# A fitted model's guesses for known or invented materials

PbZrO3–CaZrO3 heterointerface, (001) orientation, at the in-plane lattice constant of SrTiO3 by an ML model of a dielectric-dependent hybrid+SOC (remark: this method failed a lab check) -> hole barrier from the first layer into the second 1.3 eV
β-AlIn0.5Ga0.5O3–β-Al1.5In0.25Ga0.25O3 heterointerface, (010) orientation, at the in-plane lattice constant of β-Al0.25Ga1.75O3 by an ML model of a dielectric-dependent hybrid+SOC (remark: this method failed a lab check) -> hole barrier from the first layer into the second 0.2 eV